Within ML-r2SCAN meta-GGA, monoclinic Ge1 La4 P6 Rh8 Si1 (Cm) is found to have a states at Fermi level of 0.497 per eV per atom.